Predictions of a model fitted to DFT for materials that may not exist (not first-principles results)

ML-r²SCAN with hybrid band edges run on interface between a-HfO₁.₂₂N₀.₅₂ and indium phosphide (remark: a learned potential made the glass; this method failed a lab check) finished: conduction-edge offset (insulator relative to the semiconductor) = 1.97 eV
ML-HSE06 with spin–orbit coupling run on MgS₁₋ₓTeₓ (x = 0.375)/In₀.₀₆₂₅Al₀.₅₆₂₅Ga₀.₃₇₅As₀.₄₃₇₅Sb₀.₅₆₂₅ heterojunction, pseudomorphic on InP(001) (remark: this method failed a lab check) finished: conduction-band edge of the second layer above that of the first layer = -0.04 eV